Compound  Symmetry  Method  Cohesive energy Ec [eV/atom]
K₂Eu₂O₃  I2₁3  ML-r2SCAN+rVV10  4.48
Fe₃Rh₄Pd  Pmm2  ML-r²SCAN  5.11
La₂SrO  P6₃/mmc  ML-r²SCAN  4.48
ZrPdInSi₂  Pmm2  ML-r²SCAN  4.84
ZrFeTePt₃  P1̄  ML-r²SCAN  5.61
La₂NiSn₂Ge₂Pd₂  Pm  ML-r²SCAN  4.68
Y2Ta3Si4  Pnma  ML-r²SCAN  6.43
Co₂Pt₆BeSi₃  F4̄3m  ML-r²SCAN  5.70
Pt₃Ag₅  R3̄m  ML-r²SCAN  3.98
RbNaTiO₃  C2/c  ML-r2SCAN+rVV10  5.23
TlGa₇Sb₈F₄₈  Fm3̄m  ML-r²SCAN  3.95
Lu₆As₂Te₃Ta  C2/m  ML-r²SCAN  5.14